Surrogate-model predictions for materials that may not exist (not first-principles results).

When YRh on CdS(0001) is calculated with ML-r2SCAN, the γ_int is -1.17 J m⁻².